* K(110)/cubic perovskite-type SrMoO₃(110): ML-r2SCAN+rVV10 (remark: this method failed a lab check) ideal work of separation 0.93 J/m2
* Ga(010)/orthorhombic perovskite-type LaInO₃(100): ML-r2SCAN+rVV10 (remark: this method failed a lab check) ideal work of separation 1.44 J/m2